Estimated by a model fitted to DFT

* Pm-3m YZn(100) deposited on P4/nmm CuMnAs(001): ML-predicted r2SCAN+rVV10 W_sep 3.15 J/m^2
* P4/mbm Hf3Ge2(110) deposited on Pm-3m CsAu(110): ML-predicted r2SCAN+rVV10 (remark: this method failed a lab check: work of separation) W_sep 1.77 J/m^2
* P6_3/mmc TiSe(10-10) deposited on Fm-3m Ni(100): ML-predicted r2SCAN+rVV10 W_sep 3.16 J/m^2
* P6_3/mcm Sc5Si3(0001) deposited on I4/mmm In(101): ML-predicted r2SCAN+rVV10 W_sep 2.05 J/m^2
* I4/mmm HfH2(112) deposited on Fm-3m Au(100): ML-predicted r2SCAN+rVV10 W_sep 2.8 J/m^2
* interface between Pt(111) and VSi-terminated V3Si(001): ML-predicted r2SCAN+rVV10 (remark: this method has passed no lab check, and failed one on pairs that react) W_sep 5.39 J/m^2
* Fd-3m C(100) on P42/nmc ZrO2(100): ML-predicted r2SCAN+rVV10 W_sep 1.47 J/m^2
* P6_3/mmc Ti2InN(0001) deposited on R-3m Sr2NI(0001): ML-predicted r2SCAN+rVV10 (remark: this method failed a lab check: work of separation) W_sep 0.73 J/m^2
* P6/mmm La10Si8O3(10-10) deposited on Pnma LaGaO3(110): ML-predicted r2SCAN+rVV10 (remark: this method failed a lab check: work of separation) W_sep 1.63 J/m^2
* interface between Mo(110) and Li3PO4(010): ML-predicted r2SCAN+rVV10 (remark: this method failed a lab check: a work of adhesion's change between two substrates) W_sep 0.73 J/m^2
* Pnma SrRuO3(010) deposited on P6/mmm YCu5(10-10): ML-predicted r2SCAN+rVV10 W_sep 4.11 J/m^2
* interface between Pb(001) and BeO(10−10): ML-predicted r2SCAN+rVV10 (remark: this method failed a lab check: a work of adhesion's change between two substrates) W_sep 0.37 J/m^2
* P6/mmm HfB2(10-11) on P63mc GaN(10-10): ML-predicted r2SCAN+rVV10 (remark: this method failed a lab check: work of separation) W_sep 2.28 J/m^2
* C2/m Al2O3(100) deposited on Pnnm CaCl2(100): ML-predicted r2SCAN+rVV10 W_sep 0.19 J/m^2
* Pnma TiSi(001) deposited on P-6m2 LiPd(0001): ML-predicted r2SCAN+rVV10 W_sep 3.21 J/m^2
* Fm-3m Pt(111) deposited on Pm-3m NdCd(110): ML-predicted r2SCAN+rVV10 W_sep 4.01 J/m^2
* R-3m La2GeI2(0001) deposited on P-3m1 AgScSe2(10-10): ML-predicted r2SCAN+rVV10 W_sep 0.22 J/m^2
* Pm-3m TbMg(100) on P-3m1 AgScSe2(10-14): ML-predicted r2SCAN+rVV10 (remark: this method failed a lab check: work of separation) W_sep 2.21 J/m^2
* Fm-3m Rh2P(100) deposited on I-4 ZnGa2Se4(100): ML-predicted r2SCAN+rVV10 (remark: this method failed a lab check: work of separation) W_sep 2.19 J/m^2
* P63/mmc Pt2B(10-10) on P63/mmc Hf2S(0001): ML-predicted r2SCAN+rVV10 W_sep 5.24 J/m^2
* P-3m1 TiTe2(0001) deposited on Fm-3m RbCl(100): ML-predicted r2SCAN+rVV10 (remark: this method failed a lab check: work of separation) W_sep 0.2 J/m^2
* P6/mmm MgB2(0001) deposited on Fm-3m YB12(100): ML-predicted r2SCAN+rVV10 W_sep 4.13 J/m^2
* Pm-3n Mo3Ga(110) on P63mc CdBr2(0001): ML-predicted r2SCAN+rVV10 (remark: this method failed a lab check: work of separation) W_sep 0.99 J/m^2
* P6/mmm HfB2(10-11) deposited on Immm V3B4(001): ML-predicted r2SCAN+rVV10 W_sep 4.64 J/m^2